Estimates, from a fitted model

# ML-estimated bandgap [eV]; ML-estimated thermal conductivity [W/mK]
Rb₂Mg₀.₃Cd₄.₇As₄: 0.56, 1.20
RbInIr₂O₆: 0.45, 3.72
CaLa₂V₂NF₁₅: 3.07, 1.05
InGe₀.₅Sn₀.₅Se: 0.81, 2.06
HfZnCuSe₄: 0.98, 1.32
Rb₃P₆IrO₁₈: 3.71, 1.87
Sn₀.₆Mn₀.₄O₂: 2.20, 17.8
Cs0.98K0.02EuPSe4: 1.94, 0.83
cubic In₂FeS₃.₄₇Se₀.₅₃ (space group Fd3̄m): 1.28, 1.82
Cd₅H₃: 1.53, 27.8
Rb₄Ag₉(GaS₃)₄: 2.35, 0.366
tetragonal Cu₂MgSn₀.₈₁Ba₀.₁₉Te₄ (space group I4̄): 0.94, 1.75
BaZnC₂O₆: 5.41, 1.95
SiBa₄S₆: 3.48, 0.93
LiPrTe₂: 1.58, 1.28
HfS₅: 1.53, 5.1
In₂CuS₄: 1.09, 1.97
orthorhombic Rb₂CuPS₄ (space group Fddd): 2.71, 0.84
Ba₃Ta₃Si₂N₃O₁₀: 3.24, 1.89
Ce₂MgSe₄: 2.09, 1.36
HSbP₂O₈: 4.66, 4.25
triclinic Pr₂WSe₄O₁₄ (space group P1̄): 3.87, 1.30
monoclinic InAs₂S₄Br (space group C2/m): 2.05, 0.91
HfTe₂.₈₅Se₀.₁₅Br₅: 1.36, 0.61
PbO₀.₉₉S₀.₀₁: 2.18, 2.78
Eu1.812H2.618I0.97Br0.03: 2.08, 2.27
Bi₂Se₂.₄S₀.₆: 0.39, 0.89
CuIn0.85Ga0.15Se2: 1.08, 3.48
FeC2H8N4S2Cl: 3.00, 1.56
rhombohedral Pt₀.₆₂In₀.₃₈Sb₂Te₄ (space group R3̄m): 0.28, 0.69
Cu₀.₅GePb₁.₀₅Mn₀.₇S₄: 1.70, 0.90
Ba₂As₁.₅₇Sb₀.₄₃S₅: 2.00, 0.69